Note: every value here is a machine-learned estimate of the named method's result; none was calculated or measured. Some random noise has been added.

We consider a Cr–Sr defect pair (Cr_Ge–Sr_Ge) in germanium (Ge), for which the ML-DFT-HSE06 binding energy (positive if they attract) (between neutral defects) is 1.61 eV.
Modelling W on Hf's site next to interstitial Pt in HfSiO4 (I41/amd) with ML-DFT-HSE06, one finds that the pair binding energy for neutral pair from neutral constituents (energy cost of separating the pair) is about 5.4 eV.
Method: ML-DFT-HSE06; property: Eb (energy cost of separating the pair) for neutral pair from neutral constituents; structure: Ba on Si's site next to interstitial Pt in diamond cubic Si (Fd-3m); value: about 2.7 eV.
Our ML-DFT-r2SCAN estimate of the interface segregation energy for a single magnesium atom replacing Si where W (bcc) meets Si(111) (remark: an idealized interface) is -2.4 eV.
Method: ML-DFT-r2SCAN; property: relaxed film-substrate work of separation; structure: a film of Cr(110) on PbWO4(101) with 1.2e15 atoms/cm² of carbon at the interface (remark: not checked against measurements); value: 0.3 J/m^2.
Density functional theory with ML-DFT-HSE06 puts the pairing energy (energy cost of separating the pair) for neutral pair from neutral constituents for a Ni–In defect pair (Ni_Si–In_Si) in Si at 0.80 eV.
Using ML-DFT-r2SCAN, we find that the interfacial work of separation (both surfaces relaxed, impurity retained by the one that binds it more strongly) for the In(101)/Ta2O5(111) junction incorporating chlorine at 1.40 monolayer coverage (remark: not checked against measurements) is 0.11 J/m^2.
Entry for Au(001)/Li2SiO3(100) with 7.0 hydrogen atoms per square nanometre between film and substrate (remark: not checked against measurements): ML-DFT-r2SCAN relaxed work of adhesion = about 0.22 J/m^2.
This section concerns a single fluorine interstitial at the Nb3Rh/Si(001) interface (remark: an idealized interface), whose interfacial segregation energy (energy at the preferred interface site, taking the semiconductor interior as zero) in ML-DFT-r2SCAN is about -1.27 eV.
Question: For Re on Sn's site next to interstitial O in rutile SnO2 (P42/mnm), what is the binding energy (positive if they attract) (between neutral defects) in ML-DFT-HSE06? Answer: 1.1 eV.
The ML-DFT-HSE06 functional places the pairwise binding energy for the 1NN complex of substitutional arsenic on the S site with a single nickel atom replacing Mo in 1L MoS2 (remark: all defects neutral) at 1.1 eV.
Based on ML-DFT-HSE06, the Eb (neutral pair from neutral constituents, energy cost of separating the pair) for B on Ge's site next to interstitial F in diamond-cubic Ge (Fd-3m) is estimated at 1.02 eV.
For the (Sn_Si–Y_Si) defect complex in zinc-blende SiGe (F-43m, atomically ordered alloy), the ML-DFT-HSE06 binding energy Eb (neutral pair from neutral constituents, isolated defects minus complex) is 0.2 eV.
Going by ML-r2SCAN+rVV10, the relaxed interfacial work of separation for V-ended VB2(0001) coated with In(101), with hydrogen at an areal density of 5.8 nm^-2 at the boundary (remark: this method has passed no lab check, and failed one on pairs that react) should be 2.2 J/m^2.
Here the interface segregation energy (lowest-energy interface site minus semiconductor bulk site) for an extra hydrogen atom between lattice sites at the plane of contact between In and Ge(110) (remark: an idealized interface) is given by ML-DFT-r2SCAN as -1.1 eV.
The table lists the ML-DFT-r2SCAN segregation energy for an extra nickel atom between lattice sites at the interface of Yb on Si(110) (remark: an idealized interface) as -2.0 eV.
We report the ML-DFT-HSE06 binding energy of the complex for neutral pair from neutral constituents (isolated defects minus complex) for a vacancy of Al next to interstitial Au in zinc-blende AlAs (F-43m) as 2.9 eV.
Applied to the interface between TiAl(101) and LiCl(110) containing 12.8 atoms of carbon per square nanometre (remark: not checked against measurements), ML-DFT-r2SCAN gives the relaxed work of separation (cost per unit area of detaching the film, with the impurity on the more favourable face) as about 0.5 J/m^2.
